Estimates from a network trained on simulations for known or invented materials (not calculations)

[ML-r²SCAN+rVV10] monoclinic BCs2InTe5 (space group Cc): elastic tensor component C12 = 9 GPa
[ML-DFT (r2SCAN)] tetragonal NaO2Sc (space group I41/amd): elastic tensor component C12 = 85 GPa
[ML-DFT (r2SCAN)] AuMgIn4 (space group P4/mmm): elastic tensor component C12 = 36 GPa
[ML-r²SCAN+rVV10] orthorhombic K2Te3 (space group Fmmm): elastic tensor component C12 = 12 GPa
[ML-DFT (r2SCAN)] trigonal Bi2O9SnTa2 (space group P3): elastic tensor component C12 = 62 GPa
[ML-r²SCAN+rVV10] tetragonal BaSbSc (space group I4/mmm): elastic tensor component C12 = 27 GPa
[ML-DFT (r2SCAN)] orthorhombic Au3Cr5SnZr (space group Cmmm): elastic tensor component C12 = 77 GPa
[ML-DFT (r2SCAN)] orthorhombic Ga2NiPd3 (space group Cmmm): elastic tensor component C12 = 138 GPa
[ML-DFT (r2SCAN)] monoclinic As2BaS6Si (space group P21/c): elastic tensor component C12 = 13 GPa
[ML-DFT (r2SCAN)] tetragonal NiPtZn6 (space group P4/mmm): elastic tensor component C12 = 123 GPa
[ML-DFT (r2SCAN)] tetragonal AgAsFGa (space group P4/nmm): elastic tensor component C12 = 55 GPa
[ML-r²SCAN+rVV10] C12H9Cl2Br5OSb2 (space group C2/c): elastic tensor component C12 = 9 GPa